NaRbSbTl (R3m, no. 160) by ML-r²SCAN => largest longitudinal d 9 pC/N
Ge6O12SeZn4 (I-43m, no. 217) by ML-r²SCAN => largest longitudinal d 2 pC/N
CaF6SnV (P1, no. 1) by ML-r2SCAN+U+rVV10 and HSE06 => largest longitudinal d 27 pC/N
BiIn3O6 (Cmc2_1, no. 36) by ML-r2SCAN+U and HSE06 => largest longitudinal d 14 pC/N
GaMgPSe (Cm, no. 8) by ML-r²SCAN => largest longitudinal d 3 pC/N
Ba2BiInS5 (Cmc2_1, no. 36) by ML-r2SCAN+rVV10 and r2SCAN => largest longitudinal d 6 pC/N
KHg2O2I (P6222) by ML-r²SCAN => largest longitudinal d 1 pC/N
Ga3AsTe3 (Cm) by ML-r2SCAN+rVV10 and r2SCAN => largest longitudinal d 4 pC/N
Sc2SrTe4 (I-42d, no. 122) by ML-r2SCAN+rVV10 and r2SCAN => largest longitudinal d 9 pC/N
Ba3Ge6N4O9 (P3, no. 143) by ML-r²SCAN => largest longitudinal d 3 pC/N
FeO6Y3 (Cmc2_1, no. 36) by ML-r2SCAN+U and HSE06 => largest longitudinal d 2 pC/N
O7SZr2 (Pmn2_1, no. 31) by ML-r2SCAN+rVV10 and r2SCAN => largest longitudinal d 5 pC/N
B4EuO7Se7Sr6 (Pmn2_1, no. 31) by ML-r2SCAN and HSE06 => largest longitudinal d 3 pC/N
Ca4BiPS (I4mm) by ML-r²SCAN => largest longitudinal d 4 pC/N
Mg2MoN4Zn (I-42m, no. 121) by ML-r²SCAN => largest longitudinal d 3 pC/N
AsP3Si2Zn2 (C2, no. 5) by ML-r²SCAN => largest longitudinal d 1 pC/N
AgCu2F8Gd (I422, no. 97) by ML-r2SCAN and HSE06 => largest longitudinal d 0 pC/N
MgSiAs2 (I-42d) by ML-r²SCAN => largest longitudinal d 2 pC/N
CoLaO4Sr (I4mm, no. 107) by ML-r2SCAN+U and HSE06 => largest longitudinal d 4 pC/N
FeLaMnO8Sr3 (Amm2, no. 38) by ML-r2SCAN+U and HSE06 => largest longitudinal d 4 pC/N
Ca11Fe14O32 (C2) by ML-r²SCAN => largest longitudinal d 2 pC/N
Cu8P7Sb (F-43m, no. 216) by ML-r²SCAN => largest longitudinal d 4 pC/N
CdAl4As4S (R3m) by ML-r²SCAN => largest longitudinal d 1 pC/N
Rb5La4Si4O16F (I-4) by ML-r²SCAN => largest longitudinal d 1 pC/N